Estimates for ideal, clean interfaces

estimated r²SCAN+rVV10 gives monazite-structured LaPO4(010) covered by NiAl(110) (remark: this method failed a lab check: a work of adhesion's change between two substrates) a work of separation of 0.5 J m⁻².
estimated r²SCAN+rVV10 predicts that tetragonal BaSrTi2O6(110) [perovskite (100)] covered by tetragonal Sr2Nb5O9(001) (remark: this method failed a lab check: work of separation) has a work of separation of 3.3 J m⁻².
estimated r²SCAN+rVV10 gives α-Ta(100) covered by WC-type ZrTe(11-20) a work of separation of 2.7 J m⁻².
estimated r²SCAN+rVV10 gives orthorhombic V3B4(001) covered by tetragonal NbAs(103) a work of separation of 3.6 J m⁻².
estimated r²SCAN+rVV10 gives cubic BaZrO3(110) covered by fcc Cu(100) (remark: this method failed a lab check: work of separation) a work of separation of 1.1 J m⁻².
estimated r²SCAN+rVV10 predicts that hexagonal ZnS(0001)A [4H polytype] covered by rhombohedral Sb2Te3(0001) has a work of separation of 0.5 J m⁻².
estimated r²SCAN+rVV10 gives Mg-terminated aluminium diboride-structured MgB2(0001) covered by Ce(111) (remark: this method has passed no lab check, and failed one on pairs that react) a work of separation of 2 J m⁻².
estimated r²SCAN+rVV10 predicts that Fm-3m RbH(110) on Cmcm CaPtO3(110) has a work of separation of 1.4 J m⁻².
estimated r²SCAN+rVV10 predicts that β-YF3-structured YF3(001) covered by Mo(110) (remark: this method failed a lab check: a work of adhesion's change between two substrates) has a work of separation of 0.9 J m⁻².
estimated r²SCAN+rVV10 predicts that P63/mmc NbSe2(0001) on I41/amd LuVO4(100) (remark: this method failed a lab check: work of separation) has a work of separation of 0.4 J m⁻².
estimated r²SCAN+rVV10 predicts that tetragonal CuAu(110) covered by cubic Laves phase ScNi2(110) has a work of separation of 3.5 J m⁻².
estimated r²SCAN+rVV10 gives Pnma BaCu2S2(001) on R-3m RbLuSe2(10-14) a work of separation of 1.3 J m⁻².
estimated r²SCAN+rVV10 gives rhombohedral KNdS2(0001) covered by monoclinic TaSe3(10-1) (remark: this method failed a lab check: work of separation) a work of separation of 0.4 J m⁻².
estimated r²SCAN+rVV10 predicts that I4/mmm In(001) on Fm-3m NaBr(110) (remark: this method failed a lab check: work of separation) has a work of separation of 0.3 J m⁻².
estimated r²SCAN+rVV10 gives W5Si3-structured W5Si3(101) covered by Pt(111) (remark: this method has passed no lab check, and failed one on pairs that react) a work of separation of 4.8 J m⁻².
estimated r²SCAN+rVV10 predicts that B1 KI(110) covered by cubic LaSn3(100) (remark: this method failed a lab check: work of separation) has a work of separation of 0.4 J m⁻².